Machine-learning estimates, not calculations

| crystal | functional | remark | work of separation W$_{sep}$ [J m⁻²] |
|---|---|---|---|
| Cu(111) deposited on CeO$_{2}$(110) (fluorite structure) | surrogate r2SCAN+rVV10 | this method failed a lab check: a work of adhesion's change between two substrates | 1.24 |
| Im-3m V(110) on P-6m2 LiPd(10-11) | surrogate r2SCAN+rVV10 | - | 3.25 |
| monoclinic PbTi$_{3}$O$_{7}$(100) with a tetragonal TaTe$_{4}$(110) overlayer | surrogate r2SCAN+rVV10 | this method failed a lab check: work of separation | 0.3 |
| I4/mcm Hf2Ge(101) on P21212 Pd7Se4(100) | surrogate r2SCAN+rVV10 | - | 3.29 |
| Pm-3m KTaO3(110) on Fm-3m RbCl(110) | surrogate r2SCAN+rVV10 | - | 0.5 |
| P63/mmc Ti2GaN(0001) on R-3m Ca2AsI(0001) | surrogate r2SCAN+rVV10 | this method failed a lab check: work of separation | 0.89 |
| orthorhombic Ge$_{2}$ON$_{2}$(110) with a tetragonal BaTiO$_{3}$(100) overlayer | surrogate r2SCAN+rVV10 | - | 1.41 |
| orthorhombic PdGe(111) with a hexagonal Mg(0001) overlayer | surrogate r2SCAN+rVV10 | - | 2.11 |
| cubic CeO$_{2}$(110) with a cubic BaF$_{2}$(110) overlayer | surrogate r2SCAN+rVV10 | - | 0.75 |
| tetragonal HfO$_{2}$(001) with an orthorhombic MgSiN$_{2}$(010) overlayer | surrogate r2SCAN+rVV10 | - | 3 |
| Pm-3n V3Sn(100) on Pnnm Ti2Se(100) | surrogate r2SCAN+rVV10 | - | 3.08 |
| orthorhombic AlInN$_{2}$(100) [wurtzite (11-20)] with a tetragonal BaWO$_{4}$(001) overlayer | surrogate r2SCAN+rVV10 | - | 1.79 |
| orthorhombic Cu$_{3}$Ge(100) with a cubic Ti$_{3}$AlN(110) overlayer | surrogate r2SCAN+rVV10 | - | 3.69 |
| I-42d CuInSe2(110) on Cmc21 Sr2Nb2O7(010) | surrogate r2SCAN+rVV10 | - | 0.67 |
| tetragonal MnIr(101) with a cubic Au(110) overlayer | surrogate r2SCAN+rVV10 | - | 2.96 |
| cubic YH$_{2}$(110) with an orthorhombic NbB(001) overlayer | surrogate r2SCAN+rVV10 | - | 2.25 |